# Surrogate-model predictions for possibly hypothetical materials (not first-principles results)

WYCa5O5NF6 (No. 1) by ML-r²SCAN+rVV10 -> ΔHf -3.50 eV atom⁻¹
InCo2Sm6 (No. 71) by ML-DFT-r2SCAN -> ΔHf -0.20 eV atom⁻¹
Pd6Ca2P (No. 12) by ML-DFT-r2SCAN -> ΔHf -0.72 eV atom⁻¹
WMo3N4 (P63mc) by ML-DFT-PBEsol -> ΔHf -0.55 eV atom⁻¹
B12H14Br2CuN2 (No. 14) by ML-r²SCAN+rVV10 -> ΔHf -0.22 eV atom⁻¹
Be4GeC3 (No. 119) by ML-DFT-r2SCAN -> ΔHf 0.02 eV atom⁻¹
GaRh2 (No. 71) by ML-DFT-r2SCAN -> ΔHf -0.41 eV atom⁻¹
InIrSm (No. 189) by ML-DFT-r2SCAN -> ΔHf -0.79 eV atom⁻¹